Estimates, from a fitted model

# ML-estimated modulus of elasticity [GPa]; ML-estimated bulk modulus [GPa]
Nb0.73Co2.27 260 217
TiLi2Cs2Te4 19 14.3
Nb7.01Co0.99O0.02 160 194
Cr2GeSe2S2 80 56
cubic Ti0.98Hf0.02N0.98 (Fm-3m) 460 303
PZn4 90 58
VTiTaNbCoC5 400 284
hexagonal Pb3FeLa5 (P63/mcm) 58 51
half-Heusler CoZrAs 240 158
Y6Co0.34Al2.66 79 57
Ti0.72Zr0.28B2 555 243
Li3Ga3H16Zr2 61 30.8
Mn0.03V0.97Ni 200 188
NbSbCo 180 156
Al2SrLu2O7 270 188
CoB2 340 255
Hf2.71Ni2Sn0.29 180 150
Cu9Zn3Dy2As7 100 89
MgS5Ti2 80 68
FeEr2Ge2 140 98
NdFe6.65Ga5.35 160 122
GaNb4CN4 330 253
SbB2W5 320 284
Rh6Eu3SI2O18 120 121
Fe2Y2Ge2C 160 122
GdFe4As9Si3 180 119
orthorhombic SnTi3 (Pmmn) 120 110
Nb0.414Mo0.588Co1.978Ni0.02 280 240
FeAlAg2 110 111
Co2O3 290 236
YLiBr4 23 18.3
Fe0.46Ni0.54 200 175